YNdGaO4 (yttrium neodymium gallium oxide) in P2_12_12_1 by ML-DFT (r2SCAN) => distance to the next conduction band 0.01 eV
ScAlTeO6 in P-31c by ML-DFT (r2SCAN) => distance to the next conduction band 0.03 eV
Cs2CaZn2Se4 in C2/m by ML-r²SCAN+rVV10 => distance to the next conduction band 0.59 eV
Sr3In2P4 (strontium indium phosphide) in Pnnm by ML-r²SCAN+rVV10 => distance to the next conduction band 0.21 eV
K5Rb10In2Ga3P10 in C2 by ML-r²SCAN+rVV10 => distance to the next conduction band 0.50 eV
C14H11ClN2S in P-1 by ML-r²SCAN+rVV10 => distance to the next conduction band 0.05 eV
AgH15C14BrN9 in P-1 by ML-r²SCAN+rVV10 => distance to the next conduction band 0.10 eV
RbKTl2Br4 (rubidium potassium thallium bromide) in P-1 by ML-r²SCAN+rVV10 => distance to the next conduction band 0.44 eV
N19H38La7 in P1 by ML-r²SCAN+rVV10 => distance to the next conduction band 0.45 eV
C14H12Br4Pb in C2/c by ML-r²SCAN+rVV10 => distance to the next conduction band 0.05 eV
Cs8ZnIn10 intermetallic in P4/nnc by ML-DFT (r2SCAN) => distance to the next conduction band 0.04 eV
Li3Cd2VN4 in Pnnm by ML-DFT (r2SCAN) => distance to the next conduction band 0.11 eV
BaCaI4 (barium calcium iodide) in I4_1/amd by ML-DFT (r2SCAN) => distance to the next conduction band 0.10 eV
K2Ag2SiS4 in Fddd by ML-DFT (r2SCAN) => distance to the next conduction band 0.61 eV
Rb2Li2ThO4 (rubidium lithium thorium oxide) in C2/m by ML-DFT (r2SCAN) => distance to the next conduction band 1.14 eV
Sc2InAlO6 in P21/c by ML-DFT (r2SCAN) => distance to the next conduction band 0.21 eV
RuGaP2S8 in P222 by ML-r²SCAN+rVV10 => distance to the next conduction band 0.04 eV
C15H13As3O5 in P-1 by ML-r²SCAN+rVV10 => distance to the next conduction band 0.05 eV
β-zirconium fluoride by ML-DFT (r2SCAN) => distance to the next conduction band 0.16 eV
LiEuAlH6 (lithium europium aluminum hydride) in P-31c by ML-DFT (r2SCAN) => distance to the next conduction band 0.63 eV
Nd5Si4AsO18 in Fmm2 by ML-DFT (r2SCAN) => distance to the next conduction band 0.37 eV
K3InS3 in C2/m by ML-r²SCAN+rVV10 => distance to the next conduction band 1.03 eV
C20H20AgF6N4As in I-4 by ML-r²SCAN+rVV10 => distance to the next conduction band 0.18 eV
Rb2SiSSe2 in C2/m by ML-r²SCAN+rVV10 => distance to the next conduction band 0.74 eV